Machine-learning estimates, not calculations

formula & symmetry & system & method & result \\
\hline
4H-SiC & - & pair made of Au replacing C and interstitial H & ML-predicted hybrid DFT (HSE06) & binding energy (positive = bound) for neutral pair from neutral constituents 2.76 eV \\
m-HfO$_2$ & - & pair made of In replacing Hf and La replacing Hf & ML-estimated hybrid DFT (HSE06) & binding energy (positive = bound) for Fermi level at the host's own trapped hole's level 0.9 eV \\
GaN & - & pair made of interstitial Ga and interstitial Li & ML-hybrid DFT (HSE06) & binding energy (positive = bound) for Ga$_\text{i}^{+}$ + Li$_\text{i}^{+}$ ⇌ (Ga$_\text{i}$–Li$_\text{i}$)$^{2+}$ -0.11 eV \\
beta-Ga$_2$O$_3$ & C2/m & pair made of a Ga-on-O antisite defect and Li replacing Ga & surrogate hybrid DFT (HSE06) & binding energy (positive = bound) for Fermi energy at the conduction band edge -0.26 eV \\
HfZrO$_4$ & Pc & pair made of Lu replacing Zr and Y replacing Zr, an ordered alloy & surrogate hybrid DFT (HSE06) & binding energy (positive = bound) for Lu$_\text{Zr}^{+}$ + Y$_\text{Zr}^{0}$ ⇌ (Lu$_\text{Zr}$–Y$_\text{Zr}$)$^{+}$ 0.82 eV \\
monoclinic ZrO$_2$ & P2$_1$/c & pair made of Sr replacing Zr and a vacant Zr site & ML-predicted hybrid DFT (HSE06) & binding energy (positive = bound) for neutral pair from neutral constituents 1.67 eV \\
theta-Al$_2$O$_3$ & - & pair made of a vacant O site and interstitial K & ML-hybrid DFT (HSE06) & binding energy (positive = bound) for Fermi energy at the valence band edge -0.62 eV \\
α-quartz SiO$_2$ & - & pair made of Cu replacing Si and interstitial Cu & ML-predicted hybrid DFT (HSE06) & binding energy (positive = bound) for Cu$_\text{Si}^{2-}$ + Cu$_\text{i}^{+}$ ⇌ (Cu$_\text{Si}$–Cu$_\text{i}$)$^{-}$ 3.52 eV \\
β-Si$_3$N$_4$ & P6$_3$/m & pair made of Be replacing Si and a vacant N site & ML-predicted hybrid DFT (HSE06) & binding energy (positive = bound) for Be$_\text{Si}^{2-}$ + Vac$_\text{N}^{0}$ ⇌ (Be$_\text{Si}$–Vac$_\text{N}$)$^{2-}$ 1.08 eV \\